Formula; Symmetry; Functional; Result
monoclinic La4RuSb; P21/m; ML-r²SCAN; shear sound velocity 1.63 km/s
cubic Ca2ScRuO6; P23; ML-r²SCAN; phonon free energy at 298 K 39 meV atom⁻¹